Estimated by a model fitted to DFT

surrogate r2SCAN+rVV10 gives a CuPd(110)/AlF3(11−20) (rhombohedral trifluoride structure) stack (remark: this method failed a lab check: a work of adhesion's change between two substrates) an interfacial work of separation of 0.3 J/m2.

surrogate r2SCAN+rVV10 gives a film of TaSi2(0001) [P6_422] on CdSe(111)A [F-43m] (remark: this method failed a lab check: work of separation) an interfacial work of separation of 1.2 J/m2.

surrogate r2SCAN+rVV10 predicts that Cmce KO(110) on Fm-3m KH(100) has an interfacial work of separation of 0.4 J/m2.

surrogate r2SCAN+rVV10 predicts that a film of Pb(100) [Fm-3m] on CaTi2O4(001) [Cmcm] has an interfacial work of separation of 1.1 J/m2.

surrogate r2SCAN+rVV10 gives a film of B6P(10-11) [R-3m] on HfS3(001) [P2_1/m] an interfacial work of separation of 1.5 J/m2.

surrogate r2SCAN+rVV10 gives a film of Co2MnSi(110) [Fm-3m] on YPt3(110) [Pm-3m] an interfacial work of separation of 4.3 J/m2.

surrogate r2SCAN+rVV10 gives Cmcm YSi(111) on R-3m SrZrN2(10-14) (remark: this method failed a lab check: work of separation) an interfacial work of separation of 1.1 J/m2.

surrogate r2SCAN+rVV10 predicts that Fm-3m NbN(100) on Fd-3m NdPt2(111) has an interfacial work of separation of 2.2 J/m2.

surrogate r2SCAN+rVV10 predicts that a film of NdCd(110) [Pm-3m] on Mo2GaC(10-10) [P6_3/mmc] has an interfacial work of separation of 2.1 J/m2.

surrogate r2SCAN+rVV10 predicts that a film of HfO2(10-1) [P2_1/c] on CaCd2As2(10-11) [P-3m1] has an interfacial work of separation of 0.9 J/m2.

surrogate r2SCAN+rVV10 predicts that a film of ThRh3(110) [Pm-3m] on CoGe(110) [C2/m] has an interfacial work of separation of 4.1 J/m2.

surrogate r2SCAN+rVV10 predicts that Pm-3m LaPd3(111) on P6/mmm YSi2(10-11) has an interfacial work of separation of 2.5 J/m2.

surrogate r2SCAN+rVV10 gives a film of La(0001) [P6_3/mmc] on VRh3(100) [Pm-3m] an interfacial work of separation of 3.8 J/m2.

surrogate r2SCAN+rVV10 gives Pm-3m LaZn(110) on F-43m LiAlGe(110) (remark: this method failed a lab check: work of separation) an interfacial work of separation of 1.8 J/m2.

surrogate r2SCAN+rVV10 gives a film of NbN(10-10) [P-6m2] on TaB(010) [Cmcm] an interfacial work of separation of 4.1 J/m2.

surrogate r2SCAN+rVV10 predicts that a film of Dy2O3(110) [Ia-3] on K2S(110) [Fm-3m] has an interfacial work of separation of 1 J/m2.

surrogate r2SCAN+rVV10 predicts that R-3m BaGeF6(01-12) on P3121 GeO2(10-11) has an interfacial work of separation of 1 J/m2.

surrogate r2SCAN+rVV10 predicts that a film of HfMo2(100) [Fd-3m] on GeO2(101) [P4_2/mnm] (remark: this method failed a lab check: work of separation) has an interfacial work of separation of 3.9 J/m2.

surrogate r2SCAN+rVV10 predicts that a film of YP(100) [Fm-3m] on Bi2O2Te(112) [I4/mmm] (remark: this method failed a lab check: work of separation) has an interfacial work of separation of 0.7 J/m2.

surrogate r2SCAN+rVV10 predicts that a film of Ti3Se4(10-10) [P6_3/m] on HfS3(001) [P2_1/m] (remark: this method failed a lab check: work of separation) has an interfacial work of separation of 1.5 J/m2.

surrogate r2SCAN+rVV10 gives a film of PtTe(0001) [R-3m] on Al2O3(100) [C2/m] (remark: this method failed a lab check: work of separation) an interfacial work of separation of 0.3 J/m2.

surrogate r2SCAN+rVV10 predicts that a film of ZrW2(110) [Fd-3m] on CuAlS2(110) [I-42d] (remark: this method failed a lab check: work of separation) has an interfacial work of separation of 2.8 J/m2.

surrogate r2SCAN+rVV10 predicts that a film of Rb2CaH4(001) [I4/mmm] on RbF(100) [Fm-3m] has an interfacial work of separation of 0.2 J/m2.

surrogate r2SCAN+rVV10 gives a film of YPd3(111) [Pm-3m] on Co(10-11) [P6_3/mmc] an interfacial work of separation of 3.1 J/m2.